Rough figures, taken from calculations and perturbed at random

[approximate HSE06] ZB GaAs, As on Ga's site next to Sn on Ga's site: depth of the +1/0 level below the CBM = -0.09 eV
[approximate HSE06] low quartz (SiO2), gallium replacing a silicon atom next to magnesium at a silicon site: ε(-1/-2) measured down from the conduction band edge = 4.75 eV
[approximate HSE06] monoclinic ZrO2 (P21/c), first-neighbour pair formed by Nb at a site normally held by Zr and Ca on the Zr sublattice: -1/-2 thermodynamic level below the CBM = 0.62 eV
[approximate HSE06] C-type Sc2O3, N_O-V_Sc complex: +4/+2 level below the conduction band minimum = 4.7 eV
[approximate HSE06] alpha-Al2O3 (R-3c), Ca at a site normally held by Al paired with C at a site normally held by Al at nearest-neighbour distance: charge transition level (0/-1) below the conduction band minimum = 2.11 eV
[approximate HSE06] monoclinic HfO2, W on the Hf site: transition level below conduction band (+1/0) = 2.34 eV
[approximate HSE06] silicon, B_Si substitutional defect and B on the Si sublattice on neighbouring sites: 0/-2 thermodynamic level below the CBM = 1.21 eV
[approximate HSE06] bixbyite In2O3 (Ia-3), Si at a site normally held by In and O at an interstitial site on neighbouring sites: ε(+3/+2) measured down from the conduction band edge = 2.3 eV
[approximate HSE06] cubic Y2O3 (Ia-3), single Si atom replacing Y paired with a single Si atom replacing Y at nearest-neighbour distance (remark: the host may rearrange around Si_Y–Si_Y(0)): charge transition level (+2/0) below the conduction band minimum = 1.52 eV
[approximate HSE06] rock-salt MgO, first-neighbour pair formed by the Mg monovacancy and a vacant Mg site (remark: v_Mg–v_Mg(0) can rearrange into a lower defect; the host may rearrange around v_Mg–v_Mg(0)): energy of the 0/-2 transition below the conduction band bottom = 5.51 eV
[approximate HSE06] wurtzite ZnO, vacancy on the O sublattice and Si occupying one Zn site side by side (remark: Si_Zn–v_O(+4) may not be converged): E_C − ε(+4/+2) = 1.2 eV
[approximate HSE06] Hf0.5Zr0.5O2 in hafnia's polar orthorhombic form, with Hf and Zr in alternate (001) planes, Al on Zr's site next to a vacancy of O: distance of the +2/+1 level below the conduction band = 4.88 eV
[approximate HSE06] β-Si3N4 (P63/m), Si occupying one N site next to an empty N lattice site: charge transition level (+3/+2) below the conduction band minimum = 5.62 eV
[approximate HSE06] 2H-WSe2 (P63/mmc), Re on W's site next to a vacancy of W: -1/-2 thermodynamic level below the CBM = 0.77 eV
[approximate HSE06] bulk 2H-WS2, Mo_W-V_W complex (remark: Mo_W–v_W(-3) may not be converged): charge transition level (-2/-3) below the conduction band minimum = -0.14 eV
[approximate HSE06] wurtzite AlN (P63mc), Be substituting for Al paired with the Al vacancy (remark: Be_Al–v_Al(+2) can rearrange into a lower defect; the host may rearrange around Be_Al–v_Al(+2); Be_Al–v_Al(+1) can rearrange into a lower defect; the host may rearrange around Be_Al–v_Al(+1); Be_Al–v_Al can rearrange into a lower defect): E_C − ε(+2/+1) = 4.6 eV